Machine-learning estimates, not calculations

Crystal; Theory; Remark; Result
cubic ErMg (110)/rhombohedral NaScO2 (10-11) stack; surrogate r²SCAN+rVV10; this method failed a lab check: work of separation; separation work 1.29 J/m2
rhombohedral LaAlO3 (01-12)/orthorhombic NdScO3 (100) stack; surrogate r²SCAN+rVV10; -; separation work 1.63 J/m2
orthorhombic BaPd (010)/hexagonal MoC (11-20) stack; surrogate r²SCAN+rVV10; -; separation work 1.41 J/m2
monoclinic ScTaO4 (11-1)/tetragonal BaTe2 (112) stack; surrogate r²SCAN+rVV10; -; separation work 0.96 J/m2
RuAl(110) on Ti2N(111) (anti-rutile structure); surrogate r²SCAN+rVV10; this method has passed no lab check, and failed one on pairs that react; ideal work of separation (W_sep) 3.66 J/m2
I4/mmm BaO2(001) on Pmn21 Cu2MgSiS4(010); surrogate r²SCAN+rVV10; -; separation work 0.4 J/m2
cubic GaP (110)/rhombohedral NaTmS2 (10-14) stack; surrogate r²SCAN+rVV10; -; separation work 0.66 J/m2
orthorhombic CrB4 (100)/tetragonal Zr3Te (100) stack; surrogate r²SCAN+rVV10; -; separation work 4.54 J/m2
P63/mmc Sr(10-11) on P6/mmm ThNi2(10-10); surrogate r²SCAN+rVV10; -; separation work 2.44 J/m2
Fddd TiGe2(010) on P63mc MgTe(10-10); surrogate r²SCAN+rVV10; this method failed a lab check: work of separation; separation work 0.69 J/m2
Fm-3m Co2FeGa(111) on Pnma ZrGe(001); surrogate r²SCAN+rVV10; -; separation work 3.85 J/m2
P63/mmc Tm(10-10) on Pm-3m SrTiO3(100); surrogate r²SCAN+rVV10; this method failed a lab check: work of separation; separation work 2.96 J/m2
F-43m InP(111)A on R-3m RbSmS2(0001); surrogate r²SCAN+rVV10; -; separation work 0.27 J/m2
tetragonal Zr2Si (101)/rhombohedral MgAl2Se4 (0001) stack; surrogate r²SCAN+rVV10; this method failed a lab check: work of separation; separation work 0.73 J/m2
tetragonal MoB (001)/orthorhombic NiSi (111) stack; surrogate r²SCAN+rVV10; -; separation work 3.58 J/m2
Pm-3m YZn(110) on P-3m1 CaCd2As2(10-11); surrogate r²SCAN+rVV10; this method failed a lab check: work of separation; separation work 1.65 J/m2